Estimates, from a fitted model

Table. ML-estimated static permittivity.
Br10Ru2Ti | 6.8
Er3Hf3In4O24Ta3 | 24
Br2Mg9O20Sr2Ta4 | 13
LiBaVO4 (R-3, rhombohedral) | 11
CrH6SeF7 | 4.4
Tb2CdSe2O2 | 15
Sr3Al4O9 | 9
LaH9CSe2BrO10 | 6.9
Ho2O13S2Te2 | 12
Gd3Ho3Si2O13 | 14
AuBr2 (Pnnm, orthorhombic) | 7.8
Zn2GeN2 (P42/mbc, tetragonal) | 16
NdSiTaO6 | 25
Se2MnCoO6 | 9
KHI2 | 5.8
LaGaTeO6 | 13
Dy2MnCoO6 | 16
LiZnV0.4Nb0.6O4 | 13
SrHf0.3Ti0.7O3 | 130
Sr2PdTe2O8 | 11
Ti0.97Ge0.03O2 (P42/mnm, tetragonal) | 190
NdSr2NbO6 | 31
Na2Zn3S4O12 (C2/c) | 7.1
Gd2MgSnO6 | 17
NaCaNO4 | 7.4
AgErO2 | 10
Ba2YbNbCe0.0171Tb0.0009O6.04 | 34
MnCoF6 | 6.0
Ba2CaGe2O7 | 10
Ca3YbNb3O12 | 27
CaCdRu2O6 | 20
Cs7Fe7Sb8S34 | 12